Au9ZnGa2 in P4/mmm / ML-r2SCAN meta-GGA / ωp 6.88 eV